# A fitted model's guesses for real and hypothetical materials

ML-r2SCAN+D3 run on melt-quenched amorphous As–Te–Se (27 at.% As, 45 at.% Te and 28 at.% Se) (remark: a learned potential made the glass) finished: predicted gap without tail states = 1.14 eV
ML-DFT-r2SCAN run on CaLa3Pd8 [I-4m2, No. 119] finished: energy of formation = -0.82 eV/atom
ML-DFT-r2SCAN run on Ca2MgO3 [Cc, No. 9], neutral missing calcium atom (v(Ca)), in the calcium-rich limit finished: defect formation energy = 8.61 eV
ML-r2SCAN+rVV10 run on melt-quenched amorphous Si0.73Sr0.27Ox (remark: a learned potential made the glass) finished: formation energy = -3.09 eV/atom